Learned estimates of DFT results for known or invented materials

With ML-r2SCAN, we obtain for Y3Fe on amorphous HfO2 with 4.5 O/nm² between them (remark: a learned potential made the glass) a unrelaxed work of separation of 3.64 J/m². Calculations on Mn3In on amorphous HfO2 with ML-r2SCAN (remark: a learned potential made the glass) yield a unrelaxed work of separation of 0.75 J/m². With ML-r2SCAN, we obtain for a Fe₃Ta/ZrO₂ gate stack (remark: a learned potential made the glass) a unrelaxed work of separation of 3.03 J/m². Calculations on a crystalline Zr₃Mo/HfSiO₄ gate stack with ML-r2SCAN (remark: a learned potential made the glass) yield a unrelaxed work of separation of 2.96 J/m². Calculations on BaCr on amorphous SiO2 with ML-r2SCAN (remark: a learned potential made the glass) yield a unrelaxed work of separation of 2.50 J/m². With ML-r2SCAN, we obtain for a FeHf/ZrO₂ gate stack (remark: a learned potential made the glass) a unrelaxed work of separation of 3.90 J/m². Calculations on a crystalline PdRu/SiO₂ gate stack with ML-r2SCAN (remark: a learned potential made the glass) yield a unrelaxed work of separation of 0.53 J/m². With ML-r2SCAN, we obtain for a Pd₃Sr/ZrO₂ gate stack (remark: a learned potential made the glass) a unrelaxed work of separation of 1.99 J/m². Calculations on a crystalline VAl/SiO₂ gate stack with ML-r2SCAN (remark: a learned potential made the glass) yield a unrelaxed work of separation of 1.17 J/m². With ML-r2SCAN, we obtain for a largely disordered Zn₃Zr/HfO₂ gate stack (remark: a learned potential made the glass) a unrelaxed work of separation of 2.45 J/m². Calculations on AlMg on amorphous ZrO2 with 2 O/nm² between them with ML-r2SCAN (remark: a learned potential made the glass) yield a unrelaxed work of separation of 2.89 J/m². Calculations on a CdPt/ZrO₂ gate stack with ML-r2SCAN (remark: a learned potential made the glass) yield a unrelaxed work of separation of 1.10 J/m². Calculations on a RhSc/Al₂O₃ gate stack with ML-r2SCAN (remark: a learned potential made the glass) yield a unrelaxed work of separation of 3.07 J/m². With ML-r2SCAN, we obtain for a Sr₃Si/HfO₂ gate stack, interfacial oxygen 2 nm⁻² (remark: a learned potential made the glass) a unrelaxed work of separation of 2.90 J/m². Calculations on an OsY/HfO₂ gate stack, interfacial oxygen 7 nm⁻² with ML-r2SCAN (remark: a learned potential made the glass) yield a unrelaxed work of separation of 3.30 J/m². Calculations on a BaCu/ZrO₂ gate stack, interfacial oxygen 2 nm⁻² with ML-r2SCAN (remark: a learned potential made the glass) yield a unrelaxed work of separation of 2.77 J/m². Calculations on a V₃Cd/HfO₂ gate stack with ML-r2SCAN (remark: a learned potential made the glass) yield a unrelaxed work of separation of 1.57 J/m². Calculations on a crystalline PtSc/HfSiO₄ gate stack, interfacial oxygen 4.5 nm⁻² with ML-r2SCAN (remark: a learned potential made the glass) yield a unrelaxed work of separation of 2.55 J/m². Calculations on Ir3Sn on amorphous ZrO2 with ML-r2SCAN (remark: a learned potential made the glass) yield a unrelaxed work of separation of 0.94 J/m². Calculations on a Zn₃Ba/Al₂O₃ gate stack with ML-r2SCAN (remark: a learned potential made the glass) yield a unrelaxed work of separation of 1.55 J/m². With ML-r2SCAN, we obtain for crystalline YTaN2 on amorphous HfO2 with 2 O/nm² between them (remark: a learned potential made the glass) a unrelaxed work of separation of 3.68 J/m². With ML-r2SCAN, we obtain for Ta3Lu on amorphous Al2O3 with 7 O/nm² between them (remark: a learned potential made the glass) a unrelaxed work of separation of 2.69 J/m². Calculations on a Ni₃Au/Al₂O₃ gate stack, interfacial oxygen 2 nm⁻² with ML-r2SCAN (remark: a learned potential made the glass) yield a unrelaxed work of separation of 1.52 J/m². With ML-r2SCAN, we obtain for a crystalline Ni₃W/HfO₂ gate stack, interfacial oxygen 2 nm⁻² (remark: a learned potential made the glass) a unrelaxed work of separation of 2.79 J/m². Calculations on crystalline RuV on amorphous ZrO2 with ML-r2SCAN (remark: a learned potential made the glass) yield a unrelaxed work of separation of 3.32 J/m². With ML-r2SCAN, we obtain for a crystalline CaMo/HfO₂ gate stack, interfacial oxygen 2 nm⁻² (remark: a learned potential made the glass) a unrelaxed work of separation of 3.19 J/m². With ML-r2SCAN, we obtain for a largely disordered Ni₃Sr/Al₂O₃ gate stack (remark: a learned potential made the glass) a unrelaxed work of separation of 2.61 J/m². With ML-r2SCAN, we obtain for crystalline NiCd on amorphous ZrO2 (remark: a learned potential made the glass) a unrelaxed work of separation of 0.88 J/m². Calculations on a crystalline Ir₃Ag/HfO₂ gate stack, interfacial oxygen 2 nm⁻² with ML-r2SCAN (remark: a learned potential made the glass) yield a unrelaxed work of separation of 1.74 J/m². Calculations on Hf3Sc on amorphous SiO2 with ML-r2SCAN (remark: a learned potential made the glass) yield a unrelaxed work of separation of 3.54 J/m². With ML-r2SCAN, we obtain for a largely disordered Pb₃Al/SiO₂ gate stack (remark: a learned potential made the glass) a unrelaxed work of separation of 0.14 J/m². With ML-r2SCAN, we obtain for a crystalline Nb₃TaN₄/Al₂O₃ gate stack (remark: a learned potential made the glass) a unrelaxed work of separation of 0.96 J/m².